Estimated by a model fitted to DFT

[ML-r2SCAN+rVV10] cubic La(100)/Al(110) stack: work of separation W_sep = 2.45 J/m^2
[ML-r2SCAN+rVV10] V3Si(100)/TlErS2(0001) stack (remark: this method failed a lab check: work of separation): work of separation W_sep = 1.17 J/m^2
[ML-r2SCAN+rVV10] CuAu(101) on LaOBr(001) (matlockite structure) (remark: this method failed a lab check: a work of adhesion's change between two substrates): work of separation W_sep = 0.41 J/m^2
[ML-r2SCAN+rVV10] PrPt2(111)/BaCO3(001) stack (remark: this method failed a lab check: work of separation): work of separation W_sep = 1.21 J/m^2
[ML-r2SCAN+rVV10] LiTl(100)/AlInN2(010) [wurtzite (10-10)] stack (remark: this method failed a lab check: work of separation): work of separation W_sep = 1.93 J/m^2
[ML-r2SCAN+rVV10] WSi2(001)/Ag2F(10-10) stack: work of separation W_sep = 2.36 J/m^2
[ML-r2SCAN+rVV10] CuSbS2(001)/InAs(100) stack: work of separation W_sep = 0.59 J/m^2
[ML-r2SCAN+rVV10] Zr(0001) on NiGe(011) (MnP structure) (remark: this method has passed no lab check, and failed one on pairs that react): work of separation W_sep = 3.75 J/m^2
[ML-r2SCAN+rVV10] BaSnO3(110)/RbAu(110) stack: work of separation W_sep = 1.06 J/m^2
[ML-r2SCAN+rVV10] Fm-3m Th(100) on Fm-3m LaTe(100): work of separation W_sep = 1.22 J/m^2
[ML-r2SCAN+rVV10] Al(111) on top of CaZrO3(001) (remark: this method failed a lab check: a work of adhesion's change between two substrates): work of separation W_sep = 1.16 J/m^2
[ML-r2SCAN+rVV10] P4/mmm CoPt(101) on Pm-3m Pd3Sn(110): work of separation W_sep = 2.87 J/m^2
[ML-r2SCAN+rVV10] Pd7Se2(10-1)/NdSF(001) stack (remark: this method failed a lab check: work of separation): work of separation W_sep = 1.35 J/m^2
[ML-r2SCAN+rVV10] Cmcm InPO4(011) on Pnma BaI2(100): work of separation W_sep = 1.14 J/m^2
[ML-r2SCAN+rVV10] Fe3Al2Si4(021)/Pd(111) stack: work of separation W_sep = 4.51 J/m^2
[ML-r2SCAN+rVV10] R-3m Bi(01-12) on Fm-3m Au(111): work of separation W_sep = 1.43 J/m^2